Q: What does ML-DFT-r2SCAN give for Pd9Al6Mn5Ba3 (space group #1)?
A: The product of resistivity and electron mean free path along the least favourable axis is 52 ×10⁻¹⁶ Ω m².

Q: What does ML-r2SCAN+rVV10 give for O12H22Ge2 (space group #14)?
A: The hole density-of-states effective mass is 12.8 m0.

Task: estimate the ML-r2SCAN shifted to the HSE06 gap result for TaHfGaO6 (space group #12).
Answer: photon energy at which the direct absorption coefficient reaches 10 μm⁻¹ 5.77 eV

Q: What does ML-DFT-r2SCAN give for FeMnWHf (space group #99)?
A: The speed of sound (transverse waves) is 2.56 km/s.

Task: estimate the ML-DFT-HSE06 result for the (001) surface of SrGeS3 (space group #62) (from the bulk band edges).
Answer: electron affinity 4.50 eV

Q: What does ML-DFT-r2SCAN give for InMg5Y4 (space group #12)?
A: The speed of sound (transverse waves) is 2.76 km/s.

Task: estimate the ML-DFT-r2SCAN result for ScCe (space group #85).
Answer: volumetric mass density 5.52 g/cm3

Q: What does ML-DFT-r2SCAN give for Ga8CaBa3 (space group #160)?
A: The imaginary part of the interband dielectric function at 0.75 eV is 55.